Surrogate-model predictions

Crystal; Space group; Case; Functional; Result
β-Ga2O3; C2/m; S on O's site next to interstitial O; estimated HSE06; complex binding energy for neutral defects (> 0 is attractive) 0.58 eV
baddeleyite-type HfO₂; -; W on the Hf site complexed with Ti on the Hf site; surrogate HSE06; complex binding energy for Ti_Hf× + W_Hf× ⇌ (Ti_Hf–W_Hf)× (> 0 is attractive) 0.12 eV
wurtzite GaN; P63mc; W on Ga's site next to a vacancy of N; surrogate HSE06; complex binding energy for W_Ga× + V_N• ⇌ (W_Ga–V_N)• (> 0 is attractive) 1.51 eV
low quartz (SiO₂); -; Y on the Si site complexed with Lu on the Si site; ML-predicted HSE06; complex binding energy for neutral defects (> 0 is attractive) 1.16 eV
hexagonal La2O3; P-3m1; Ag on La's site next to Sr on La's site; ML-predicted HSE06; complex binding energy for Ag_La× + Sr_La′ ⇌ (Ag_La–Sr_La)′ (> 0 is attractive) 0.36 eV
4H-SiC; -; S on the C site complexed with Au on the C site; ML-predicted HSE06; complex binding energy for EF at the CBM (> 0 is attractive) 1.62 eV
baddeleyite (ZrO₂); -; Ta on the Zr site complexed with Sn on the Zr site; estimated HSE06; complex binding energy for neutral defects (> 0 is attractive) 0.44 eV
diamond cubic Si; Fd3̄m; Ni at an interstitial site complexed with Cr at an interstitial site; ML-predicted HSE06; complex binding energy for Crᵢ• + Niᵢ× ⇌ (Crᵢ–Niᵢ)• (> 0 is attractive) 0.22 eV
wurtzite ZnO; -; H at an interstitial site complexed with Sc on the Zn site; ML-HSE06; complex binding energy for Sc_Zn• + Hᵢ• ⇌ (Sc_Zn–Hᵢ)•• (> 0 is attractive) -0.45 eV
sapphire (Al₂O₃); -; Zn on the Al site complexed with Ca on the Al site; surrogate HSE06; complex binding energy for Ca_Al′ + Zn_Al× ⇌ (Ca_Al–Zn_Al)′ (> 0 is attractive) 0.39 eV
cubic InP; F4̄3m; La on the In site complexed with B on the In site; ML-estimated HSE06; complex binding energy for neutral defects (> 0 is attractive) 0.25 eV